# Machine-learning estimates for materials that may not exist

We ran ML-HSE06 on a native sulfur interstitial in InAlS3 in Cmc2_1, No. 36 (remark: further charges may be stable) and found that its (0/+) charge transition level above the VBM is 0.93 eV. We ran ML-r2SCAN with HSE06 band edges on a thulium atom occupying a silver lattice site in AgAlS2 (silver aluminum sulfide) in I-42d, No. 122 (remark: further charges may be stable; 4f levels left out) and found that its (0/+) charge transition level above the VBM is 2.71 eV. We ran ML-r2SCAN+rVV10 with HSE06 band edges on V on Zn's site in HgZn3Te4 in Pmn21 (remark: further charges may be stable) and found that its (0/+) charge transition level above the VBM is 0.72 eV. We ran ML-HSE06 on a native thorium interstitial in ThHfO4 in P2_1/m, No. 11 (remark: further charges may be stable) and found that its (0/+) charge transition level above the VBM is 4.99 eV. We ran ML-r2SCAN+rVV10 with HSE06 band edges on Fe on Sb's site in Ba2MgBiSb in Cmc21 (remark: further charges may be stable) and found that its (0/+) charge transition level above the VBM is 0.14 eV. We ran ML-HSE06 on a strontium atom occupying a thallium lattice site in NaTl2GdF6 in I4/m, No. 87 (remark: further charges may be stable) and found that its (0/+) charge transition level above the VBM is 4.54 eV. We ran ML-r2SCAN with HSE06 band edges on O vacancy in Ca11Al14O32 in C2 (remark: further charges may be stable) and found that its (0/+) charge transition level above the VBM is 3.30 eV. We ran ML-HSE06 on a carbon atom occupying a selenium lattice site in SbAs3Se6 in C2, No. 5 (remark: further charges may be stable) and found that its (0/+) charge transition level above the VBM is 0.26 eV. When an aluminum atom occupying a magnesium lattice site in SrMg3TiN4 in I4_1/a, No. 88 is calculated with ML-DD-RSH-CAM (remark: further charges may be stable), the (0/+) charge transition level above the VBM is 3.61 eV. When a nickel atom occupying a scandium lattice site in Sc4C3 in I-43d, No. 220 is calculated with ML-HSE06 (remark: further charges may be stable), the (0/+) charge transition level above the VBM is 0.01 eV. We ran ML-r2SCAN with HSE06 band edges on a vacancy on the nitrogen sublattice in CuAlGe2N4 in Pc, No. 7 (remark: further charges may be stable) and found that its (0/+) charge transition level above the VBM is 1.68 eV. We ran ML-HSE06 on nitrogen on the hydrogen site in C14H8N2O4 in Pc, No. 7 (remark: further charges may be stable) and found that its (0/+) charge transition level above the VBM is 0.32 eV.